Neural-network predictions for possibly hypothetical materials (not calculations):

We ran ML-r2SCAN+rVV10 with HSE06 band edges on Os(0001) on PbWO4(101) (scheelite structure) and found that its Schottky barrier Φn is 1.98 eV.
When a neutral vacancy on the Se sublattice in K8LaBi7Se16 in P-1 (selenium chemical potential at its upper limit) is calculated with ML-r2SCAN+rVV10, the ΔEf is 2.46 eV.
We ran ML-DFT (r2SCAN) on Mg2ScTaO6 in R3 (remark: without LO-TO splitting) and found that its ω_max(Γ) is 786 1/cm.
We ran ML-DFT (r2SCAN) on dilute-limit Fe incorporation in elemental silver (Ag) and found that its heat of solution with respect to the pure elemental solute is 1.23 eV.
We ran ML-r2SCAN+rVV10 with HSE06 band edges on P4/mmm FePd(100) on R-3m Sb2Te2Se(0001) (remark: this method failed a lab check) and found that its Schottky barrier Φn is -0.27 eV.
When Se diffusion via vacancies in titanium monoselenide (TiSe) in P-6m2 (path: the easiest) is calculated with ML-r2SCAN on a learned potential's paths, the migration barrier Em is 2.90 eV.
We ran ML-HSE06+D3 on Ba3In10As11P2 in F-43m and found that its predicted band gap is 0.00 eV.
We ran ML-DFT (r2SCAN) on dilute-limit Rh incorporation in aluminum (Al) in P6_3/mmc and found that its heat of solution with respect to the pure elemental solute is -2.20 eV.